However they are worded, all statements below give machine-learned estimates of the named method's results, not calculations or measurements. Some random noise has been added.

The table lists the surrogate HSE06 binding energy (energy released when two neutral defects form a neutral pair) for rhombohedral LaAlO3 containing one Pd atom in an interstitial position and one Mn atom in place of a host Al atom as nearest neighbours as about 1.09 eV.
Going by surrogate HSE06, the defect-defect binding energy for Ni occupying one Zn site and interstitial Cr on neighbouring sites in zinc-blende ZnTe (remark: all defects neutral) should be about 1.7 eV.
The pair binding energy (energy of the isolated neutral defects minus that of the neutral pair) obtained with surrogate HSE06 for one Cu atom in an interstitial position and Cr substituting for Cu on neighbouring sites in cuprite Cu2O is 0.79 eV.
For C at a site normally held by Al and H at an interstitial site side by side in AlAs, the surrogate HSE06 defect binding energy (pair and separate parts all uncharged, positive means bound) is about 2.3 eV.
Density functional theory with surrogate HSE06 puts the neutral complex binding energy for an extra Nb atom between lattice sites and Te at a site normally held by O in adjacent positions in the litharge-type SnO lattice at about -0.3 eV.
The table lists the surrogate HSE06 pairing energy (isolated neutral defects minus neutral pair, positive if bound) for the S_O substitutional defect directly beside a single Sn atom replacing Ti in rutile TiO2 as 0.4 eV.
